Rough figures, taken from calculations and perturbed at random

c-Si, Al on Si's site next to Pt on Si's site; approximate HSE06; 0/-1 level relative to the VBM: 0.76 eV
monoclinic HfO2, one In atom in place of a host Hf atom adjacent to a single Si atom replacing Hf; approximate HSE06 (remark: some electrons of In_Hf–Si_Hf(-2) may be the host's own; some electrons of In_Hf–Si_Hf(-3) may be the host's own); -2/-3 ionization level above the VBM: 5.2 eV